Within ML-r²SCAN, amorphous Al0.79Hf0.21O0.753N0.568 (remark: a learned potential made the glass) is found to have a static dielectric constant of 12. Within ML-r²SCAN, amorphous Fe50Si22C28 (2.609 g/cc) (remark: a learned potential made the glass) is found to have a static dielectric constant of 16. Within ML-r²SCAN, amorphous 50.4Al2O3·49.6TeO2 (remark: a learned potential made the glass) is found to have a static dielectric constant of 11. amorphous Si12In19S54Se15 was studied in ML-r²SCAN (remark: a learned potential made the glass), where its static dielectric constant equals 10. amorphous Ga14Sn8In6Se72 was studied in ML-r²SCAN (remark: a learned potential made the glass), where its static dielectric constant equals 14. amorphous 79.5SnO2·12Ga2O3·8.4Al2O3 was studied in ML-r²SCAN (remark: a learned potential made the glass), where its static dielectric constant equals 13. Within ML-r²SCAN, amorphous 49.7HfO2·24.2Al2O3·26.1TiO2 (remark: a learned potential made the glass) is found to have a static dielectric constant of 17. amorphous Hf0.77Ca0.23O0.708N0.708 was studied in ML-r²SCAN (remark: a learned potential made the glass), where its static dielectric constant equals 21. Within ML-r²SCAN, amorphous 91.3ZnO·4.3Ga2O3·4.3Ta2O5 (remark: a learned potential made the glass) is found to have a static dielectric constant of 14. amorphous Y31Zn23S46 was studied in ML-r²SCAN (remark: a learned potential made the glass), where its static dielectric constant equals 17. Within ML-r²SCAN, amorphous In10Si19Se71 (remark: a learned potential made the glass) is found to have a static dielectric constant of 8. Within ML-r²SCAN, amorphous Ge76Zn17In7 oxide (remark: a learned potential made the glass) is found to have a static dielectric constant of 8. Within ML-r²SCAN, amorphous La33Nb26Ta26Sr15 oxide (remark: a learned potential made the glass) is found to have a static dielectric constant of 19. amorphous 51.2Al2O3·37.4SrO·11.4Lu2O3 was studied in ML-r²SCAN (remark: a learned potential made the glass), where its static dielectric constant equals 10. Within ML-r²SCAN, amorphous 89.5SiO2·8.3Al2O3·2.2P2O5 (remark: a learned potential made the glass) is found to have a static dielectric constant of 4.1. Within ML-r²SCAN, amorphous Ge21Te35Se44 (remark: a learned potential made the glass) is found to have a static dielectric constant of 14.